- Tl4BrCl3 (space group Pmmm): ML-r2SCAN+rVV10 electron band mass 0.32 m_0
- Zn2Be2Se3S (space group C2): ML-HSE06+D3 formation energy per atom -0.91 eV per atom
- amorphous (ZrO2)0.32(HfO2)0.32(PbO)0.24(SiO2)0.12: ML-r2SCAN+rVV10 (remark: a learned potential made the glass) E_form -3.16 eV per atom
- amorphous Ge8As18Te74 (at.%): ML-r2SCAN+D3 (remark: a learned potential made the glass) E_form 0.11 eV per atom
- amorphous (HfO2)0.768(Ta2O5)0.13(ZrO2)0.102: ML-r2SCAN+rVV10 (remark: a learned potential made the glass) E_form -3.56 eV per atom
- AlGaP2 (space group P-4m2): ML-DFT (r2SCAN) total (electronic + ionic) dielectric constant 10.5
- 1T-TaSe2/monolayer Sb2Te3: ML-r2SCAN+rVV10 unrelaxed work of adhesion 0.29 J/m2
- BiRhTe (space group P2_13): ML-DFT (r2SCAN) effective mass (holes) 0.282 m_0
- V2AlC (space group P63/mmc), (10-10) surface: ML-DFT (r2SCAN) surface formation energy 2.28 J/m2
- Mn2InCr3Se8 (space group R-3m): ML-hybrid DFT (HSE06) estimated VBM–CBM gap 1.12 eV
- BeNdAl3As4Se (space group Cm): ML-hybrid DFT (HSE06) formation energy per atom -0.83 eV per atom
- Mg2Ti18Al4C15 (space group C2/m): ML-DFT (r2SCAN) estimated VBM–CBM gap 0.00 eV
- NaLiS3 (space group P-1), (11-1) surface: ML-r2SCAN+rVV10 valence band maximum below the vacuum level 4.85 eV
- Ag(111) in contact with Sc2O3(110): ML-r2SCAN+rVV10 with HSE06 band edges n-SBH 2.60 eV
- Im-3m Fe(110) on F-43m GaP(111)B: ML-r2SCAN+rVV10 with HSE06 band edges (remark: this method failed a lab check) n-SBH 1.36 eV
- amorphous Ga16In17Se34Te33: ML-r2SCAN+rVV10 (remark: a learned potential made the glass) modulus of elasticity in tension 27.3 GPa